Machine-learning estimates, not calculations

I41/amd Mo2N(101) on Pm-3m ZrIr3(100) by ML-predicted r2SCAN+rVV10 → ideal work of separation 5.7 J/m^2
BiTi8O7 (010) (Cmmm)/TmTl (111) (Pm-3m) by ML-predicted r2SCAN+rVV10 → ideal work of separation 1.9 J/m^2
Cu2GeTe3 (101) (Imm2)/PbI2 (0001) (P63mc) [4H polytype] by ML-predicted r2SCAN+rVV10 (remark: this method failed a lab check: work of separation) → ideal work of separation 0.2 J/m^2
Pnma ZrPtGe(101) on Pm-3m BaSnO3(100) by ML-predicted r2SCAN+rVV10 (remark: this method failed a lab check: work of separation) → ideal work of separation 2.4 J/m^2
TiSi2 (021) (Cmcm)/TiAlN2 (001) (P4/mmm) [rock salt (100)] by ML-predicted r2SCAN+rVV10 → ideal work of separation 2.1 J/m^2
Cmcm VB(111) on I4/mmm Sr2ZnN2(110) by ML-predicted r2SCAN+rVV10 (remark: this method failed a lab check: work of separation) → ideal work of separation 1.9 J/m^2
CuAu(101) on NbC(001) (rock salt structure) by ML-predicted r2SCAN+rVV10 (remark: this method has passed no lab check, and failed one on pairs that react) → ideal work of separation 2 J/m^2
IrO2 (110) (P42/mnm)/Ag3Sn (100) (Pmmn) by ML-predicted r2SCAN+rVV10 → ideal work of separation 1.9 J/m^2
TiSi2 (010) (Fddd)/Cu2SnTe3 (010) (Imm2) by ML-predicted r2SCAN+rVV10 → ideal work of separation 1.5 J/m^2
YCu5 (11-21) (P6/mmm)/NdSb (100) (Fm-3m) by ML-predicted r2SCAN+rVV10 → ideal work of separation 1.9 J/m^2
MoO2 (101) (P42/mnm)/CaF2 (110) (Fm-3m) by ML-predicted r2SCAN+rVV10 (remark: this method failed a lab check: work of separation) → ideal work of separation 1.3 J/m^2
SrPd2 (110) (Fd-3m)/RhTe (10-10) (P63/mmc) by ML-predicted r2SCAN+rVV10 → ideal work of separation 1.8 J/m^2